Estimated by a model fitted to DFT

A pair made of a Fe interstitial defect and a substitutional As impurity at the O site in m-hafnium dioxide was studied in surrogate HSE06, where its complex binding energy (> 0 is attractive) for As_{O}^{•} + Fe_{i}^{•} -> (As_{O}–Fe_{i})^{••} equals 1.22 eV.